Estimated by a model fitted to DFT

{"formula": "film of cubic ZrN(100) on hexagonal TaSi₂(0001)", "xc": "ML-predicted r2SCAN+rVV10", "interface separation energy [J/m^2]": 2.45}
{"formula": "film of cubic AuZn(110) on chalcopyrite AgAlTe₂(110)", "xc": "ML-predicted r2SCAN+rVV10", "remark": "this method failed a lab check: work of separation", "interface separation energy [J/m^2]": 0.94}
{"formula": "film of hexagonal Sm(0001) on cubic MgAu(100)", "xc": "ML-predicted r2SCAN+rVV10", "interface separation energy [J/m^2]": 2.78}
{"formula": "film of hexagonal PdTe(0001) on hexagonal Ru(101̄0)", "xc": "ML-predicted r2SCAN+rVV10", "interface separation energy [J/m^2]": 3.24}
{"formula": "film of cubic YbHg(100) on trirutile MgSb₂O₆(001)", "xc": "ML-predicted r2SCAN+rVV10", "remark": "this method failed a lab check: work of separation", "interface separation energy [J/m^2]": 4.56}
{"formula": "P6/mmm YSi2(10-10) on P63mc ZnS(10-10)", "xc": "ML-predicted r2SCAN+rVV10", "remark": "this method failed a lab check: work of separation", "interface separation energy [J/m^2]": 0.72}
{"formula": "film of orthorhombic SrCO₃(101) on γ-Sr₂GeSe₄(100)", "xc": "ML-predicted r2SCAN+rVV10", "interface separation energy [J/m^2]": 0.53}
{"formula": "film of hexagonal Ru(0001) on X₁-La₂SiO₅(010)", "xc": "ML-predicted r2SCAN+rVV10", "remark": "this method failed a lab check: work of separation", "interface separation energy [J/m^2]": 1.03}
{"formula": "film of hexagonal InN(101̄0) on tetragonal AlInAs₂(001) [zincblende (100)]", "xc": "ML-predicted r2SCAN+rVV10", "interface separation energy [J/m^2]": 1.44}
{"formula": "film of tetragonal Ti₂N(210) on D03 LaMg₃(111)", "xc": "ML-predicted r2SCAN+rVV10", "interface separation energy [J/m^2]": 2.33}
{"formula": "film of cubic Na₂S(111) on tetragonal La₂O₂Te(102)", "xc": "ML-predicted r2SCAN+rVV10", "interface separation energy [J/m^2]": 0.57}
{"formula": "film of tetragonal Pt₃Ge(101) on hexagonal LaZn₅(0001)", "xc": "ML-predicted r2SCAN+rVV10", "interface separation energy [J/m^2]": 3.62}
{"formula": "Ca(111)/Li₃PO₄(110)", "xc": "ML-predicted r2SCAN+rVV10", "remark": "this method failed a lab check: a work of adhesion's change between two substrates", "work of interfacial separation per unit area [J/m^2]": 0.48}
{"formula": "film of orthorhombic PtGe₂(101) on bcc Cr(100)", "xc": "ML-predicted r2SCAN+rVV10", "interface separation energy [J/m^2]": 2.81}
{"formula": "Fm-3m Al(111) on P42/mnm MnF2(100)", "xc": "ML-predicted r2SCAN+rVV10", "remark": "this method failed a lab check: work of separation", "interface separation energy [J/m^2]": 0.85}
{"formula": "film of orthorhombic TiGe₂(001) on cubic CeO₂(111)", "xc": "ML-predicted r2SCAN+rVV10", "remark": "this method failed a lab check: work of separation", "interface separation energy [J/m^2]": 1.7}
{"formula": "P63/mmc Hf(10-10) on R-3m PdCoO2(01-12)", "xc": "ML-predicted r2SCAN+rVV10", "interface separation energy [J/m^2]": 4.12}
{"formula": "film of tetragonal InGaP₂(100) [zincblende (110)] on cubic AlP(100)", "xc": "ML-predicted r2SCAN+rVV10", "interface separation energy [J/m^2]": 1.25}
{"formula": "film of rhombohedral PdCoO₂(011̄2) on tetragonal VNi₃(112)", "xc": "ML-predicted r2SCAN+rVV10", "interface separation energy [J/m^2]": 3.2}
{"formula": "Pm-3m NiAl(111) on P-3m1 Mg3Sb2(0001)", "xc": "ML-predicted r2SCAN+rVV10", "remark": "this method failed a lab check: work of separation", "interface separation energy [J/m^2]": 2.25}
{"formula": "P4/mbm Nb3Si2(110) on Fm-3m Al(110)", "xc": "ML-predicted r2SCAN+rVV10", "interface separation energy [J/m^2]": 3.57}
{"formula": "film of cubic CoAl(110) on tetragonal Ga₂AsP(001) [zincblende (100)]", "xc": "ML-predicted r2SCAN+rVV10", "remark": "this method failed a lab check: work of separation", "interface separation energy [J/m^2]": 1.92}
{"formula": "Pm-3m HoRh(110) on P42/mnm TaO2(110)", "xc": "ML-predicted r2SCAN+rVV10", "interface separation energy [J/m^2]": 2.4}
{"formula": "Sr(001) on Ta-ended TaN(10−12) (tungsten carbide structure)", "xc": "ML-predicted r2SCAN+rVV10", "remark": "this method has passed no lab check, and failed one on pairs that react", "work of interfacial separation per unit area [J/m^2]": 1.7}
{"formula": "Ta(110)/IrO₂(110)", "xc": "ML-predicted r2SCAN+rVV10", "remark": "this method has passed no lab check, and failed one on pairs that react", "work of interfacial separation per unit area [J/m^2]": 4.99}
{"formula": "P42/n Hf3Ge(100) on P-6m2 ZrTe(10-10)", "xc": "ML-predicted r2SCAN+rVV10", "interface separation energy [J/m^2]": 1.88}
{"formula": "film of cubic YZn(110) on rhombohedral LiPb(011̄2)", "xc": "ML-predicted r2SCAN+rVV10", "interface separation energy [J/m^2]": 1.76}
{"formula": "film of hexagonal Cd(101̄0) on WC-type MoP(101̄1)", "xc": "ML-predicted r2SCAN+rVV10", "interface separation energy [J/m^2]": 2.25}
{"formula": "I4/m Hf5Te4(110) on Pnnm Zr2Se(100)", "xc": "ML-predicted r2SCAN+rVV10", "interface separation energy [J/m^2]": 1.24}
{"formula": "film of rock-salt TbTe(100) on orthorhombic CaTi₂O₄(021)", "xc": "ML-predicted r2SCAN+rVV10", "interface separation energy [J/m^2]": 1.68}
{"formula": "Pm-3m ScRh3(100) on I4/m Ti5Se4(100)", "xc": "ML-predicted r2SCAN+rVV10", "interface separation energy [J/m^2]": 2.79}
{"formula": "film of A-type Nd₂O₃(0001) on cubic BaO(100)", "xc": "ML-predicted r2SCAN+rVV10", "interface separation energy [J/m^2]": 0.69}